Machine-learning estimates, not calculations

{"compound": "α-quartz SiO2", "system": "Cu interstitial and one Sc atom in place of a host Si atom side by side", "method": "ML-estimated HSE06", "remark": "shallow levels aren't counted", "ε(0/-2) − E_V [eV]": 6.69}
{"compound": "wurtzite ZnO", "system": "Si atom occupying a Zn site beside a Ge atom occupying a Zn site", "method": "ML-estimated HSE06", "remark": "shallow levels aren't counted", "ε(+4/+2) referenced to the valence band edge [eV]": 1.49}
{"compound": "diamond cubic Si", "system": "N_Si-Si_i pair", "method": "ML-HSE06", "remark": "shallow levels aren't counted", "+1/-1 charge-state transition energy above the VBM [eV]": 0.66}
{"compound": "beta-Si3N4", "system": "Nb on Si's site next to interstitial H", "method": "estimated HSE06", "remark": "shallow levels aren't counted", "ε(-1/-2) referenced to the valence band edge [eV]": 4.86}
{"compound": "sinoite (Si2N2O)", "system": "F on O's site next to Ga on Si's site", "method": "estimated HSE06", "remark": "shallow levels aren't counted", "transition level above valence band (0/-2) [eV]": 4.85}
{"compound": "m-ZrO2", "system": "complex of a Re atom occupying a Zr site and substitutional Ta on the Zr sublattice", "method": "ML-predicted HSE06", "remark": "shallow levels aren't counted", "thermodynamic +1/0 level above the valence band [eV]": 4.43}
{"compound": "C", "space_group": "Fd-3m", "system": "silicon substituting for carbon next to tellurium at a carbon site", "method": "ML-predicted HSE06", "remark": "shallow levels aren't counted", "ε(+2/+1) above the valence band maximum [eV]": 2.78}
{"compound": "baddeleyite-type HfO2", "system": "interstitial Cr next to interstitial N", "method": "ML-estimated HSE06", "remark": "shallow levels aren't counted", "+2/+1 charge-state transition energy above the VBM [eV]": 2.19}